compound, space group, theory, remark, result
C10H15NO3, P2_12_12_1, ML-r2SCAN+rVV10, -, electron effective mass 8.1 m_e
I-42d AgInS2(110) with an I4/mmm In(101) overlayer, -, ML-r2SCAN+rVV10, this method failed a lab check, work of interfacial separation 0.74 J m-2
WZn–a-HfSiO4 interface, -, ML-r2SCAN, a learned potential made the glass; this method failed a lab check, effective workfunction Φ_eff 4.14 eV
Hf4Ge2CN, P-3m1, ML-r2SCAN, -, Drude plasma frequency 4.94 eV